SrRu/a-HfO₂ / ML-DFT-r2SCAN (remark: a learned potential made the glass) / unrelaxed interfacial separation energy per unit area: 2.32 J m⁻²
Tl6In4Se3S10 (Pbcm) / ML-DFT-HSE06 / electronic part of the relative permittivity (εel): 8.3
Ni₂In₄PrLaGe₄ (#229) / ML-DFT-r2SCAN (remark: 4f levels left out) / predicted band gap Eg: 0.00 eV
iridium (Ir) (#225), isolated Sn solute atom / ML-DFT-r2SCAN / E_sol relative to the pure solute element: 0.57 eV
amorphous Ge32Si12As9Se47 / ML-r²SCAN+D3 (remark: a learned potential made the glass) / E_form: -0.14 eV atom⁻¹
AlGaAs₂ (110)–ScGa₃ interface / ML-DFT-r2SCAN / specific interface energy γi: 0.52 J m⁻²
Hf₇NiO₁₆ (#1) / ML-DFT-r2SCAN / bulk modulus B: 206 GPa
Sr₅SiNi₂N₆ (#167) / ML-DFT-r2SCAN / static εr: 15.6
TiZnCu₂S₄ (#121), point defect Vac_S (q = 0), sulfur chemical potential at its upper limit / ML-DFT-r2SCAN / ΔEf: 3.56 eV
Ta₂O₅-Ga₂O₃-Al₂O₃ glass (molar ratio 70:23:7) / ML-r²SCAN+rVV10 (remark: a learned potential made the glass) / E_form: -2.84 eV atom⁻¹
CoCu on amorphous HfO2 / ML-DFT-r2SCAN (remark: a learned potential made the glass) / unrelaxed interfacial separation energy per unit area: 1.38 J m⁻²
KNbO₃–Ba₀.₅Sr₀.₅Hf₀.₂₅Ti₀.₇₅O₃ heterointerface on La₀.₅Bi₀.₅In₀.₅Y₀.₅O₃(001) / an ML model of a dielectric-dependent hybrid + spin-orbit coupling (remark: this method failed a lab check) / electron barrier from KNbO₃ into Ba₀.₅Sr₀.₅Hf₀.₂₅Ti₀.₇₅O₃: 0.52 eV
potassium hexafluorobromate (KBrF₆) (#166) / ML-DFT-HSE06 / electronic part of the relative permittivity (εel): 2.32
MnAg₆Se₄ (#186), 300 K / ML-r²SCAN+rVV10 / lattice contribution to thermal conductivity in the isotopically pure limit: 0.34 W m-1 K-1
CrScSnTe₄ (#61) / ML-DFT-r2SCAN / electron effective mass m*: 0.84 m_0
KH₃PO₃F (#14) / ML-r²SCAN and r²SCAN+rVV10 / static εr: 4.74
GaSeCl (Pnnm), (101) surface / ML-DFT-r2SCAN / valence band maximum below the vacuum level: 7.05 eV
Zn₃MgN₂I₂ (001) (#61) / ML-r²SCAN+rVV10 / surface energy γ: 0.53 J m⁻²
CdP2 (C2/c) / ML-DFT-r2SCAN / ε∞ (r2SCAN): 10.0
Zn3Al2 (R-3m) / ML-DFT-r2SCAN / predicted band gap Eg: 0.00 eV
AlN (0001)–Zr₃Ir interface / ML-r²SCAN with HSE06 band edges (remark: this method failed a lab check) / electron barrier height: 2.81 eV
SnMgCe (#189) / ML-DFT-r2SCAN / ΔHf: -0.62 eV atom⁻¹
Sr₇H₁₂I₂ (#115) / ML-DFT-r2SCAN / static εr: 9.7
Li3MgAsN3 (R-3) / ML-DFT-r2SCAN / effective hole mass: 2.01 m_0
Ba4Pd3O10 (Cmce), (100) surface, from the bulk band edges / ML-DFT-HSE06 / valence band maximum below the vacuum level: 5.89 eV
RhPt₁₆Ru (#194) / ML-DFT-r2SCAN / predicted band gap Eg: 0.00 eV
MnGaGe2Rh3 (Pmc21), (110) surface / ML-RPBE / DFT (RPBE) adsorption energy for S*: -1.07 eV
Sr (0001)/AgScO₂ (01-12), coincidence cell 2 / ML-r²SCAN+rVV10 with HSE06 band edges (remark: this method failed a lab check) / electron barrier height: 0.77 eV
AlIn₂MnCu₄ (111) (#123) / ML-DFT-r2SCAN / vacuum work function: 4.38 eV
Sn(100) on CaCO3(10−14) (calcite structure) / ML-r²SCAN+rVV10 (remark: this method failed a lab check) / interface separation energy: 0.37 J m⁻²
GdNi3O6 (P21/c), at 300 K / ML-r²SCAN+U / lattice contribution to thermal conductivity in the isotopically pure limit: 7.1 W m-1 K-1
GaAl7O12 (R-3), interstitial H / an ML model of the study of a defect (r²SCAN, against HSE06's band edges, with one trapped carrier's self-interaction removed) (remark: further charges may be stable) / energy of formation of the defect with the Fermi energy at the gap centre, in the growth limit that favours it: 1.99 eV